Estimated by a model fitted to DFT

| Formula | Theory | Work of separation per unit area [J/m2] |
|---|---|---|
| film of bcc Cs (110) on orthorhombic PtGe2 (101) | ML-r2SCAN+rVV10 | 1 |
| film of antifluorite Na2Te (111) on tetragonal Ba2TiSi2O8 (100) | ML-r2SCAN+rVV10 | 0.56 |